Machine-learning estimates, not calculations

Calculations on an orthorhombic perovskite GdGaO$_{3}$(001)/orthorhombic CaSnO$_{3}$(001) stack with ML-predicted r2SCAN+rVV10 yield an interfacial work of separation of 3.45 J/m^2. With ML-predicted r2SCAN+rVV10, we obtain for P6/mmm FeSn(20-21) on Cmcm CrB(111) an interfacial work of separation of 3.04 J/m^2.